Approximate values from a learned model for real and hypothetical materials (not calculations).

- amorphous As17Sb26Ge11Te25Se21: an ML model of a learned potential mass density 5.34 g cm⁻³
- amorphous Si78Al12Ta10 oxide: an ML model of a learned potential mass density 2.71 g cm⁻³
- a-Al2O3–Sc2O3–SiO2 (59.6 mol% Al2O3, 15.8 mol% Sc2O3, 24.6 mol% SiO2): an ML model of a learned potential mass density 2.98 g cm⁻³
- a-SiO2–SrO–MgO (47 mol% SiO2, 32 mol% SrO, 21 mol% MgO): an ML model of a learned potential mass density 3.29 g cm⁻³
- a-Ga13Ge24Si10Se53 (at.%): an ML model of a learned potential mass density 4.34 g cm⁻³
- amorphous Y41Al34Si25 oxide: an ML model of a learned potential mass density 3.81 g cm⁻³
- amorphous Si65Al30Ti5 oxide: an ML model of a learned potential mass density 2.33 g cm⁻³
- a-SiO2–MgO–TiO2 (60 mol% SiO2, 33 mol% MgO, 7 mol% TiO2): an ML model of a learned potential mass density 2.50 g cm⁻³